Estimates, from a fitted model

Columns: ML-estimated volume per atom [Å³]; ML-estimated highest phonon frequency [cm⁻¹]; ML-estimated bulk modulus K [gigapascals]
KH6BrN2C3 = 12.47 3266 13.1
tetragonal DyHf2Si2 (I4/mmm) = 19.60 394 119
GaRuO4 = 10.44 764 202
RbHoMgF6 = 15.03 572 55
TmBCo3 = 12.10 568 175
CeSn5 = 26.9 162 57
MgTiPd6Sb2 = 16.53 289 127
Na2Ni2W3Se9 = 21.5 305 37.4
Cr2CdBiH5C2O2 = 12.18 2503 34.7
BaAs2B4O12 = 11.89 1350 62
Li3VS2O2 = 15.50 826 34.7
MnSeCuF = 15.80 327 71
AlVGe = 14.93 386 121
NaEuYH2O2 = 14.11 1028 62
Ag2GePbS4 = 22.6 397 41.0
Ba2Tm3ScCr4O18 = 14.27 930 92
CuNiPF = 12.08 453 112
Zn36Ga5Au8 = 15.70 228 92
FeCs2Te3 = 41.8 249 13.7
Yb5H8Cl4 = 14.64 1167 41.1
Na2Ca3Si5.95Sn0.05O16 (P-1) = 12.74 1123 77
PdBiSeCl2 = 24.1 305 41.5
NaBeP = 17.20 618 48.5
LiY2HC3 = 12.55 1969 84